Task: estimate the ML-DFT-HSE06 result for C₁₆H₁₈O₄ [P2₁/c].
Answer: ε_inf 2.8